{"compound": "NbAl₃ on InGaP₂(001)", "method": "ML-r²SCAN", "interface energy E_int [J/m2]": 0.94}
{"compound": "junction between InₓGa₁₋ₓAs (x = 0.625) and InAs grown on InP(110)", "method": "ML-HSE06 + spin-orbit coupling", "remark": "this method failed a lab check", "conduction band offset of InAs with respect to In₀.₆₂₅Ga₀.₃₇₅As [eV]": -0.05}
{"compound": "single-layer MoSSe (S side down) on a Tl(0001) electrode", "method": "ML-r2SCAN+rVV10 with HSE06 band edges", "remark": "this method failed a lab check", "n-type Schottky barrier [eV]": 0.17}
{"compound": "GaCu₃Ca₃", "space_group": "No. 12", "method": "ML-r²SCAN", "modulus of rigidity [GPa]": 19.0}